A Mg atom occupying a S lattice site in Pb6SeS5 (C2/m, no. 12) was studied in ML-r²SCAN+rVV10 with HSE06 band edges (remark: further charges may be stable), where its transition level above valence band (0/-1) equals 0.7 eV. Interstitial Be in Mn3BeZn6Cd2Se12 (P2/m, no. 10) was studied in ML-DFT-HSE06 (remark: further charges may be stable), where its transition level above valence band (0/-1) equals 2.3 eV. Within ML-r²SCAN with HSE06 band edges, a Li atom occupying a Ba lattice site in Ba(AsF6)F (P-1, no. 2) (remark: further charges may be stable) is found to have a transition level above valence band (0/-1) of 2.2 eV. A Li atom occupying a Mg lattice site in CaMgP2O7 (P-1, no. 2) was studied in ML-r²SCAN with HSE06 band edges (remark: further charges may be stable), where its transition level above valence band (0/-1) equals 1.8 eV. Within ML-DFT-HSE06, a B atom occupying a Si lattice site in Ba2Si3O8 (P2_1/c, no. 14) (remark: further charges may be stable) is found to have a transition level above valence band (0/-1) of 1.5 eV. A N atom occupying a Se lattice site in Ag2MgTeSe3S (Cm, no. 8) was studied in ML-r²SCAN with HSE06 band edges (remark: further charges may be stable), where its transition level above valence band (0/-1) equals 0.1 eV. Within ML-r²SCAN with HSE06 band edges, a Ni atom occupying a Mg lattice site in ordered Mg0.5Zn0.5O (Pna2_1, no. 33) (remark: further charges may be stable) is found to have a transition level above valence band (0/-1) of 4.1 eV. Within ML-DFT-HSE06, a N atom occupying a Te lattice site in zinc-blende MgTe (remark: further charges may be stable) is found to have a transition level above valence band (0/-1) of 0.5 eV. Within ML-DFT-HSE06, a Li atom occupying a Sr lattice site in Sr5Sn2As6 (Pbam, no. 55) (remark: further charges may be stable) is found to have a transition level above valence band (0/-1) of 0.0 eV. A vacancy on the O sublattice in Sr2Pt3O8 (R-3m, no. 166) was studied in ML-DFT-HSE06 (remark: further charges may be stable), where its transition level above valence band (0/-1) equals 1.4 eV. Within ML-r²SCAN with HSE06 band edges, N on Mg's site in Mg2GaPN4 (I-4) (remark: further charges may be stable) is found to have a transition level above valence band (0/-1) of 2.5 eV. Within ML-DD-RSH-CAM, O vacancy in La3GaO6 (Cmc21) (remark: further charges may be stable) is found to have a transition level above valence band (0/-1) of 6.0 eV. Within ML-r²SCAN+rVV10 with HSE06 band edges, a vacancy on the K sublattice in KAuSe (Cmcm, no. 63) (remark: further charges may be stable) is found to have a transition level above valence band (0/-1) of 0.3 eV. A Be atom occupying an Al lattice site in ordered AgAlSe1.5S0.5 (C2, no. 5) was studied in ML-DFT-HSE06 (remark: further charges may be stable), where its transition level above valence band (0/-1) equals 0.2 eV. Within ML-DD-RSH-CAM, H at an interstitial site in ordered Hf0.5Ti0.5O2 (P2/c, no. 13) (remark: further charges may be stable) is found to have a transition level above valence band (0/-1) of 5.0 eV. Within ML-DD-RSH-CAM, a Ca-on-Zn antisite in Ca2ZnN2 (I4/mmm, no. 139) (remark: further charges may be stable) is found to have a transition level above valence band (0/-1) of 1.9 eV.